Estimated by a model fitted to DFT

formula & theory & interfacial work of separation [J/m²] \\
\hline
CoSi$_{2}$ (111) [Fm-3m] on top of Ti (0001) [P6$_{3}$/mmc] & ML-predicted r2SCAN+rVV10 & 4.41 \\
NbSb$_{2}$ (10-1) [C2/m] on top of Cu (110) [Fm-3m] & ML-predicted r2SCAN+rVV10 & 1.95 \\